Machine-learning estimates for known or invented materials (not simulated directly).

Zr4RhGa [I422], (310) surface by ML-r2SCAN => E_surf 1.8 J m⁻²
Sc₃ZrIr [C2/m], (221) surface by ML-r2SCAN => E_surf 1.4 J m⁻²
V₂W₂Ta₃ [C2/m], (100) surface by ML-r2SCAN => E_surf 3.1 J m⁻²
KHg₂Cd₂As₃ [Pmmm], (001) surface by ML-r2SCAN+rVV10 => E_surf 0.4 J m⁻²
ScFe4V8 [I4/mmm], (112) surface by ML-r2SCAN => E_surf 2.5 J m⁻²
CaCuAs₂O₇ [Pnma], (010) surface by ML-r2SCAN => E_surf 0.7 J m⁻²
Dy₅Si₂Ag₃Te₄S₅ [C2/m], (10-2) surface by ML-r2SCAN => E_surf 0.5 J m⁻²
Ac5P3 [P63/mcm], (11-20) surface by ML-r2SCAN+rVV10 => E_surf 0.9 J m⁻²
TaLa4C5 [Immm], (011) surface by ML-r2SCAN => E_surf 0.9 J m⁻²
LiZn₂GaS₄ [Pmn2₁], (120) surface by ML-r2SCAN => E_surf 0.5 J m⁻²
TlZr₃Te₂ [P6₃/mmc], (10-10) surface by ML-r2SCAN+rVV10 => E_surf 1.0 J m⁻²
V3Al7 [C2/m], (20-1) surface by ML-r2SCAN => E_surf 1.6 J m⁻²
ZnBeSe₂ [Pmn2₁], (110) surface by ML-r2SCAN => E_surf 0.4 J m⁻²
InSCl [R3m], (11-20) surface by ML-r2SCAN+rVV10 => E_surf 0.5 J m⁻²
In₂Al₃P₅ [I-4m2], (001) surface by ML-r2SCAN+rVV10 => E_surf 1.2 J m⁻²
Y₄Sb₃Se [Cmmm], (010) surface by ML-r2SCAN => E_surf 0.6 J m⁻²